ML estimates for possibly hypothetical materials (not calculations):

| Formula | Space group | Functional | Remark | Result |
|---|---|---|---|---|
| BeAu on AlSb (110) | - | ML-r2SCAN with HSE06 band edges | this method failed a lab check | hole barrier 0.53 eV |
| CdBeTe2 | Pna21 | ML-r²SCAN | - | largest longitudinal d 1.2 pC/N |
| In (101) on Y2Si2O7 (111) | - | ML-r2SCAN+rVV10 | this method failed a lab check | contact angle 92 degrees |
| MnAl2WO8 | Cmmm | ML-r2SCAN+U | - | estimated least direct gap 1.44 eV |